Estimates from a network trained on simulations for possibly hypothetical materials:

[ML-HSE06] NaGaTe₂ in P4̄m2, tetragonal: refractive index = 2.6